Surrogate-model predictions

Q: What does ML-estimated r2SCAN+rVV10 give for the BaNb4O6 (001)/GaSb (100) interface (remark: this method failed a lab check: work of separation)?
A: The ideal work of separation is 1.18 J m⁻².

Q: What does ML-estimated r2SCAN+rVV10 give for the Ti (0001)/VNi3 (112) interface?
A: The ideal work of separation is 5.18 J m⁻².

Task: estimate the ML-estimated r2SCAN+rVV10 result for the NaBr (110)/Ca3WO6 (10-1) interface.
Answer: ideal work of separation 0.96 J m⁻²

Q: What does ML-estimated r2SCAN+rVV10 give for the NbIr3 (110)/AlInP2 (001) [zincblende (100)] interface (remark: this method failed a lab check: work of separation)?
A: The ideal work of separation is 2.92 J m⁻².

Q: What does ML-estimated r2SCAN+rVV10 give for Rh(111) on HfSi2(111) (C49 structure) (remark: this method has passed no lab check, and failed one on pairs that react)?
A: The ideal work of separation is 4.93 J m⁻².

Task: estimate the ML-estimated r2SCAN+rVV10 result for the SnS2 (0001)/B6As (0001) interface.
Answer: ideal work of separation 1.88 J m⁻²

Task: estimate the ML-estimated r2SCAN+rVV10 result for the InTe (100)/Rh (111) interface.
Answer: ideal work of separation 2.06 J m⁻²

Q: What does ML-estimated r2SCAN+rVV10 give for the MoP2 (010)/Nb5Se4 (100) interface?
A: The ideal work of separation is 0.63 J m⁻².

Q: What does ML-estimated r2SCAN+rVV10 give for the TaIr3 (110)/WSi2 (001) interface?
A: The ideal work of separation is 5.18 J m⁻².

Task: estimate the ML-estimated r2SCAN+rVV10 result for Cmc21 SrBi2Ta2O9(100) on Fd-3m MgAl2O4(100).
Answer: ideal work of separation 3.83 J m⁻²

Task: estimate the ML-estimated r2SCAN+rVV10 result for the Ag2ZnSnS4 (001)/ZnTe (100) interface.
Answer: ideal work of separation 0.7 J m⁻²

Q: What does ML-estimated r2SCAN+rVV10 give for the BaZnOS (110)/InSe (0001) (P-6m2) interface?
A: The ideal work of separation is 0.43 J m⁻².